Ag2 Cd1 S1 Si1 Te3 (#8), Te monovacancy by ML-r2SCAN+rVV10 with HSE06 band edges (remark: further charges may be stable) => E(-/0) - E_VBM 0.87 eV
Ag4 Al3 As8 In1 K8 (#25), T = 300 K by ML-r2SCAN+rVV10 => k_L (no isotope scattering) 0.88 W/mK
a-La-Ti-O-N (cation ratio La:Ti = 70:30, N/(N+O) = 0.15) by ML-r2SCAN (remark: a learned potential made the glass) => static relative permittivity 25.6
Ru3 Si4 (#8) by ML-r2SCAN => plasma frequency ω_p 2.25 eV
Al13 Ir2 Sr1 Tm4 (#215) by ML-HSE06 (remark: 4f levels left out) => estimated E_g 0.00 eV
Au9 Bi20 Pt6 Tm15 (#220) by ML-r2SCAN, quasi-harmonic to first order => α_V/3 at 300 K (r2SCAN) 13.5 ×10⁻⁶ K⁻¹
Zn(0001)/RuO2(110) by ML-r2SCAN+rVV10 (remark: this method failed a lab check) => interfacial work of separation 1.66 J/m2
monolayer GaS on IrTe2 by ML-r2SCAN+rVV10 with HSE06 band edges (remark: this method failed a lab check) => barrier height Φ_Bn 1.30 eV
antiperovskite K3OI by ML-r2SCAN+rVV10 => m_e* 0.37 m_0
Fm-3m BaF2(111) on P63/mmc RhTe(10-11), fit 3 by ML-r2SCAN+rVV10 (remark: this method failed a lab check) => interfacial work of separation 0.41 J/m2
Ti18Mn2H31C7N9O5 (#2) by ML-r2SCAN+rVV10 => formation energy from the elements -0.98 eV/atom
B1 Pr1 S3 (#33), As interstitial by an ML model of the study of a defect (r2SCAN+rVV10, against HSE06's band edges) (remark: further charges may be stable) => E_form (mid-gap Fermi level, growth conditions favoring the defect) 2.07 eV
amorphous zirconium lithium oxide (Li/(Zr+Li) = 0.04) by ML-r2SCAN+rVV10 (remark: a learned potential made the glass) => elastic modulus 139 GPa
a-Si-Sr-O-N (cation ratio Si:Sr = 87:13, N/(N+O) = 0.3) by ML-r2SCAN with HSE06's shift (remark: a learned potential made the glass; this method failed a lab check) => estimated optical band gap E_g from the Tauc plot 5.41 eV
Bi7 In8 Sb1 (#216) by ML-r2SCAN+rVV10 => rigidity modulus 16.6 GPa
AlxGa1−xAs (x = 0.375)/GaP heterojunction grown on GaAs(110) by ML-HSE06 + spin-orbit coupling (remark: this method failed a lab check) => conduction band discontinuity ΔE_c (positive if higher in GaP) -0.18 eV